* amorphous ZrO<sub>2</sub> covered by MoTa: ML-r2SCAN (remark: a learned potential made the glass; this method failed a lab check) gate electrode EWF 4.0 eV
* Ti(0001) on top of SrO(001) (rock salt type): ML-r2SCAN+rVV10 with HSE06 band edges electron barrier height 0.5 eV
* hexagonal Rb<sub>2</sub>Se<sub>2</sub> in P-62m, substitutional F on the Se site (F<sub>Se</sub>): ML-HSE06 (remark: further charges may be stable) (+1/0) donor level above the valence band 0.5 eV
* BaSnO<sub>3</sub>(110) covered by NdGa<sub>2</sub>(10-12): ML-r2SCAN+rVV10 with HSE06 band edges (remark: this method failed a lab check; 4f levels left out) electron barrier height -0.7 eV
* (311)-oriented cubic Mn-I boracite surface in F-43c: ML-r2SCAN+U IP 5.7 eV
* orthorhombic WAlMg in Fdd2: ML-r2SCAN plasma frequency ω<sub>p</sub> 3.5 eV
* rhombohedral CsNiF<sub>6</sub> in R-3m: ML-HSE06 estimated band gap E<sub>g</sub> 3.0 eV
* (110)-oriented orthorhombic calcium hydrogen difluoride surface in Fddd: ML-r2SCAN surface energy γ 0.4 J m-2